# Estimates from a network trained on simulations for possibly hypothetical materials

At the ML-r²SCAN level, Mg3Mn2AgZn3 in No. 189 shows a reflectivity at 550 nm of 65.0 %. At the ML-r²SCAN level, Ta2Rh6C in No. 225 shows a reflectivity at 550 nm of 56.1 %. At the ML-r²SCAN level, Zr4C2SbAs in No. 187 shows a reflectivity at 550 nm of 48.7 %. According to ML-r²SCAN, O2InZn3 in No. 166 has a reflectivity at 550 nm of 46.0 %. At the ML-r²SCAN level, Sc2Ga6Ge2Ir3Au8 in Cmc21 shows a reflectivity at 550 nm of 53.6 %. At the ML-r²SCAN level, Cr4ZnSn4 in No. 139 shows a reflectivity at 550 nm of 57.1 %. According to ML-r2SCAN+U, EuMnGeO6 in P312 has a reflectivity at 550 nm of 12.0 %. According to ML-r²SCAN, La2Pt4AgSb3 in No. 84 has a reflectivity at 550 nm of 46.0 %.